Li2Mg2O3 in I41/amd by ML-r2SCAN meta-GGA → m* of holes parallel to the (001) plane 1.9 m_0